formula; symmetry; system; theory; remark; result
PuNi4B4Ir4; P2_1/c; -; ML-PBEsol + SOC; -; electron-phonon resistivity at 300 K 89 micro-ohm cm
β-Ga2O3(001) covered by RuZn3; -; -; ML-r2SCAN; -; interface energy per unit area 1.25 J/m^2
amorphous La14.1Zr12.4Ta7.9O65.6; -; -; ML-r²SCAN+rVV10; a learned potential made the glass; elastic modulus 100 GPa
rubidium barium neptunium sulfide (Rb2BaNpS4); P2/m; neutral Ba vacancy (V_Ba), Ba-rich chemical potentials; ML-r²SCAN+rVV10; -; defect formation energy 6.98 eV
tantalum tin antimonide (Ta2SnSb3); P-4m2; -; ML-r2SCAN; -; bulk modulus B 120 GPa
orthorhombic BiVO4(010) on an AgInTe2(110) substrate; -; -; ML-r²SCAN+rVV10 with HSE06 band edges; -; valence band offset ΔEv (positive if lower in the substrate) -2.86 eV
Y2Mn2O7; Fd-3m; -; ML-r²SCAN+U; without LO-TO splitting; highest Γ-point phonon frequency 699 cm⁻¹
In0.625Al0.375As0.9375P0.0625/Hg0.5Cd0.5S on InP(001); -; -; ML-HSE06 + SOC; this method failed a lab check; valence band offset ΔEv (positive if lower in the second layer) 0.72 eV